# Predictions of a model fitted to DFT for possibly hypothetical materials (not first-principles results)

ML-hybrid DFT (HSE06) run on trigonal AlNiAgF6 [P-31c] finished: predicted Eg = 4.80 eV
ML-HSEsol run on tetragonal HgMgGe2P4 [I-4] (remark: without LO-TO splitting) finished: maximum zone-center phonon frequency (no LO-TO splitting) = 405 cm⁻¹
ML-DFT (r2SCAN) run on (001) tetragonal SnZnLi2O4 surface [I-4m2], from the bulk band edges finished: IP = 5.26 eV
ML-r²SCAN+rVV10 with HSE06 band edges run on Fd-3m LaPt2(111) on R-3m Bi2Te2S(0001) (remark: this method failed a lab check) finished: n-type barrier height = -0.62 eV